Approximate values from a learned model for real and hypothetical materials.

ML-r2SCAN with HSE06 band edges run on cobalt vanadium oxide CoVO4 (I41/amd), point defect N_O, in the growth that favours it most (remark: further charges may be stable) finished: formation energy (EF = Eg/2) = 3.94 eV
ML-r2SCAN with HSE06 band edges run on Ba6SnNb4O18 (R-3m), Nb on Sn's site, in the growth that favours it most (remark: further charges may be stable) finished: formation energy (EF = Eg/2) = -0.41 eV